Sn4AgNi2S6 (P4/nmm); ML-r2SCAN; shear modulus of elasticity 29.6 GPa
Gd2Li2RbK3Cl12 (I4/mcm); ML-HSE06; predicted bandgap energy 5.66 eV
Nb2PbO6 (Pbam), (010) surface, from the bulk band edges; ML-r2SCAN; valence band maximum below the vacuum level 5.64 eV
Mo (Im-3m), dilute Ba solute; ML-r2SCAN; enthalpy of solution from the pure element 6.23 eV
monolayer GaSe on Au(100); ML-r²SCAN+rVV10 with HSE06 band edges (remark: this method failed a lab check); ΦBn 0.99 eV
Ir3Cr (P63/mmc), neutral vacancy on the Ir sublattice, under iridium-rich conditions; ML-r2SCAN; formation energy 2.33 eV
MgGd3O (Pm-3m); ML-r²SCAN+U; shear modulus of elasticity 40.9 GPa
amorphous Ge29S46Se25; ML-r²SCAN+D3 (remark: a learned potential made the glass); energy of formation (E_form) -0.21 eV per atom
ZrC(100)/SnSe2 monolayer contact; ML-r²SCAN+rVV10; ideal work of separation (unrelaxed) 0.89 J/m²
GaBeHgCuTe4 (I-4), (101) surface; ML-r2SCAN; surface energy γ 0.35 J/m²
ErHP4O12 (R-3); ML-HSE06+D3 (remark: 4f levels left out); predicted bandgap energy 7.98 eV
Fr2RbPdF6 (I4/mmm); ML-r2SCAN; ΔHf -2.46 eV per atom
amorphous SiO2/HfO2 with an oxide layer of 75% Gd and 25% La; ML-r2SCAN (remark: a learned potential made the glass; this method failed a lab check; the HfO2 is largely crystalline); shift in threshold voltage -0.506 V
SnNa8Si6O18 (R-3m), (10-11) surface; ML-r2SCAN; valence band maximum below the vacuum level 4.94 eV
Sr7HfB6O18 (R-3), Si-on-B substitution; ML-HSE06 (remark: further charges may be stable); E(+/0) - E_VBM 4.24 eV
cubic HgTe (F-43m), Hg interstitial migration, ion charge: 2, path: the easiest; ML-r²SCAN+rVV10 on a learned potential's paths; E_mig 0.38 eV
Y0.8Ti0.2O1.6/SiGe interface; ML-r²SCAN with hybrid band edges (remark: a learned potential made the glass; this method failed a lab check); barrier height for electrons going from SiGe to Y0.8Ti0.2O1.6 1.81 eV
RhSi4O8N2Br (C2/c); ML-HSE06; predicted bandgap energy 2.98 eV
Si30BC28N (P3); ML-r2SCAN; bulk modulus 227 GPa
NaRbF5 (Immm); ML-r2SCAN; electron effective mass 5.7 m_e
Ti3HfC4 (Pm-3m); ML-r²SCAN+rVV10; shear modulus of elasticity 193 GPa
tetragonal Sn(110) on cubic PbSe(100); ML-r²SCAN+rVV10 (remark: this method failed a lab check); work of separation 0.52 J/m²
CaTiO3–KTaO3 heterointerface on SrZr0.75Ge0.25O3(001); an ML model of a dielectric-dependent hybrid+SOC (remark: this method failed a lab check); barrier height for electrons going from CaTiO3 to KTaO3 -0.09 eV
Al2Zn3S6 (C2), Fe-on-Zn substitution; ML-r²SCAN with HSE06 band edges (remark: further charges may be stable); E(+/0) - E_VBM 0.98 eV
NbN(100)/HfSe2 monolayer contact; ML-r²SCAN+rVV10 with HSE06 band edges (remark: this method failed a lab check); ΦBn 0.15 eV
In0.1875Al0.8125As0.875Sb0.125–GaAsSb (Sb content 93.75%) heterointerface on GaSb(001); ML-HSE06+SOC (remark: this method failed a lab check); barrier height for electrons going from In0.1875Al0.8125As0.875Sb0.125 to GaAs0.0625Sb0.9375 -0.07 eV
amorphous Ta38Ti37La25 oxide; ML-r²SCAN+rVV10 (remark: a learned potential made the glass); density 6.28 g cm⁻³
CaVB2 (Pnma), (013) surface; an ML model of the study of adsorption in HSE06 (starting from r²SCAN's structures); DFT-HSE06 adsorption energy of atomic hydrogen -1.18 eV
In3Ru5Sc2 (C2/c); ML-r²SCAN+rVV10; predicted bandgap energy 0.00 eV
TiCaF6 (R-3m); ML-r²SCAN+U and HSE06; static dielectric constant ε0 9.0
Bi2AsS2 (C2/m), (20-3) surface, from the bulk band edges; ML-r²SCAN+rVV10; valence band maximum below the vacuum level 4.74 eV
Zr2Sr3B6O16 (P-1), (010) surface; ML-r2SCAN; surface energy γ 0.79 J/m²